# A fitted model's guesses (not simulated directly)

| compound | method | remark | result |
|---|---|---|---|
| Zn0.625Mg0.375S0.5625Se0.4375/Al0.125Ga0.875As heterojunction (substrate: GaAs(001)) | ML-HSE06 + SOC | this method failed a lab check | ΔE_v (Zn0.625Mg0.375S0.5625Se0.4375 relative to Al0.125Ga0.875As) -1.5 eV |
| In0.75Ga0.25As0.8125Sb0.1875/In0.5625Al0.25Ga0.1875As0.0625P0.9375 heterojunction (substrate: InP(110)) | ML-HSE06 + SOC | this method failed a lab check | ΔE_v (In0.75Ga0.25As0.8125Sb0.1875 relative to In0.5625Al0.25Ga0.1875As0.0625P0.9375) 0.8 eV |
| In0.1875Ga0.8125Sb/Al0.4375Ga0.5625As0.5Sb0.5 heterojunction (substrate: InP(001)) | ML-HSE06 + SOC | this method failed a lab check | ΔE_v (In0.1875Ga0.8125Sb relative to Al0.4375Ga0.5625As0.5Sb0.5) 0.8 eV |
| In0.125Ga0.875As/GaP heterojunction (substrate: GaAs(110)) | ML-HSE06 + SOC | this method failed a lab check | ΔE_v (In0.125Ga0.875As relative to GaP) 0.4 eV |